An I-on-Te substitution in Ga2SiTe5 in No. 44 (growth conditions most conducive to defect formation) was studied in ML-r²SCAN with HSE06 band edges (remark: further charges may be stable), where its midgap formation energy equals 1.24 eV.